ML-r2SCAN+rVV10 predicts that ZnCu$_{2}$SiSe$_{3}$S (space group Pc) has a distance to the next conduction band of 0.66 eV.

ML-r2SCAN+rVV10 predicts that ZrTl$_{2}$I$_{5}$Cl (space group Pna2$_{1}$) has a vibrational free energy (600 K) of -289 meV/atom.

ML-r2SCAN+rVV10 gives B16O12CoN6Se2 (space group C2/c) a distance to the next valence band of its spin of 0.031 eV.

ML-DFT-r2SCAN gives In$_{4}$FeCa$_{5}$ (space group P1) a resistivity times mean free path along best axis of 19.5 ×10⁻¹⁶ Ω m².